Estimated by a model fitted to DFT

With ML-predicted r2SCAN, we obtain for interstitial Pd diffusion in HfO2 (space group Pca21) (polar orthorhombic, charge +1) a migration barrier of 1.72 eV.